Estimated by a model fitted to DFT

Within ML-predicted r²SCAN+rVV10, orthorhombic antiperovskite Ca3AsN(110)/rhombohedral CrGeTe3(0001) is found to have an interface separation energy of 0.5 J/m².
Within ML-predicted r²SCAN+rVV10, hexagonal LiPd(10-10)/orthorhombic PtSi(101) is found to have an interface separation energy of 3.4 J/m².
monoclinic As2Te3(100)/tetragonal LaOCl(001) was studied in ML-predicted r²SCAN+rVV10, where its interface separation energy equals 0.2 J/m².
cubic Ir(111)/perovskite LaRhO3(100) was studied in ML-predicted r²SCAN+rVV10 (remark: this method failed a lab check: work of separation), where its interface separation energy equals 2.6 J/m².
Within ML-predicted r²SCAN+rVV10, cubic TiIr3(111)/kagome CoSn(0001) is found to have an interface separation energy of 5.1 J/m².
rhombohedral Y2C(0001)/hexagonal C(0001) was studied in ML-predicted r²SCAN+rVV10, where its interface separation energy equals 1.4 J/m².
CsCl-type NdCd(110)/α-B6O(01-12) was studied in ML-predicted r²SCAN+rVV10 (remark: this method failed a lab check: work of separation), where its interface separation energy equals 2.9 J/m².
Within ML-predicted r²SCAN+rVV10, Pnma SrZrO3(101) on P4mm BaTiO3(100) is found to have an interface separation energy of 3.1 J/m².
hexagonal NbN(10-10)/cubic TiCoSb(110) was studied in ML-predicted r²SCAN+rVV10 (remark: this method failed a lab check: work of separation), where its interface separation energy equals 1.9 J/m².
Within ML-predicted r²SCAN+rVV10, P-421c Pd4S(100) on P63/mmc K3P(10-10) (remark: this method failed a lab check: work of separation) is found to have an interface separation energy of 1.5 J/m².
Within ML-predicted r²SCAN+rVV10, perovskite YScO3(100)/half-Heusler YPtSb(110) is found to have an interface separation energy of 1.3 J/m².
cubic BaSe(100)/trigonal SiO2(10-11) was studied in ML-predicted r²SCAN+rVV10, where its interface separation energy equals 1.5 J/m².